Formula  Space group  Case  Functional  Remark  Result
V₃TaHf₂Ca₆O₁₈  #13  -  ML-r2SCAN+U and HSE06  -  εs 37.3
Ir(001) on YPO4(100) (zircon structure)  -  -  ML-r2SCAN+rVV10 with HSE06 band edges  -  Schottky barrier Φn 4.26 eV
Mg₂P₂O₇  #8  -  ML-GW (G₀W₀@r2SCAN)  -  estimated Eg 9.10 eV
TaSiTiNbOx glass (Ta:Si:Ti:Nb = 33:33:17:17)  -  -  ML-r2SCAN+rVV10  a learned potential made the glass  dens. 4.65 g/cc
As2SiSe6  C2/c  -  ML-r²SCAN  -  clamped-ion permittivity ε∞ computed with the r2SCAN functional 6.80
SrAs₃F₁₅  #19  -  ML-r²SCAN  -  estimated Eg 6.13 eV
bilayer CdCl2  -  -  ML-r2SCAN+rVV10  this method failed a lab check  separation energy per unit area 0.181 J/m^2
Os (0001)/orthorhombic perovskite-structured LaInO₃ (010) interface  -  -  ML-r2SCAN+rVV10  this method failed a lab check  interface separation energy 2.38 J/m^2
junction between InSb₀.₄₃₇₅P₀.₅₆₂₅ and In₀.₀₆₂₅Al₀.₄₃₇₅Ga₀.₅Sb, strained to GaAs (110)  -  -  ML-HSE06+SOC  this method failed a lab check  conduction band offset ΔEc (positive if lower in InP₀.₅₆₂₅Sb₀.₄₃₇₅) 0.37 eV
W₇SnSi₁₆O₄₈  #5  -  ML-r2SCAN+U  -  CBM effective mass 18.5 m₀
CaSb₂O₆  #162  strontium-for-calcium substitution  ML-HSE06  further charges may be stable  acceptor ionization energy (0/−1) 5.17 eV
Y  #194  dilute Mo dopant  ML-r²SCAN  -  solution energy relative to the elemental solute 1.52 eV